strontium feldspar (SrAl2Si2O8) by ML-DFT-r2SCAN → α_V/3 at 300 K 4 ×10⁻⁶ K⁻¹
tetragonal ZnBe4S5 in I-4, No. 82 by ML-r2SCAN, quasi-harmonic to first order → r²SCAN orientation-averaged coefficient of linear thermal expansion at 300 K 7 ×10⁻⁶ K⁻¹
rhombohedral AsPt2 in R3c, No. 161 by ML-r2SCAN, quasi-harmonic to first order → r²SCAN orientation-averaged coefficient of linear thermal expansion at 300 K 8 ×10⁻⁶ K⁻¹
tetragonal Ni7GeP2 in I4/mmm, No. 139 by ML-r2SCAN, quasi-harmonic to first order → r²SCAN orientation-averaged coefficient of linear thermal expansion at 300 K 12 ×10⁻⁶ K⁻¹
tetragonal Tc7Ni9 in I4/mmm, No. 139 by ML-DFT-r2SCAN → α_V/3 at 300 K 9 ×10⁻⁶ K⁻¹
orthorhombic CaLu2RuPtAu in Pmm2, No. 25 by ML-r2SCAN, quasi-harmonic to first order → r²SCAN orientation-averaged coefficient of linear thermal expansion at 300 K 11 ×10⁻⁶ K⁻¹
tetragonal CaCoGe in P4/nmm, No. 129 by ML-DFT-r2SCAN → α_V/3 at 300 K 14 ×10⁻⁶ K⁻¹
trigonal Zr8ClF7 in P-31m, No. 162 by ML-r2SCAN, quasi-harmonic to first order → r²SCAN orientation-averaged coefficient of linear thermal expansion at 300 K 13 ×10⁻⁶ K⁻¹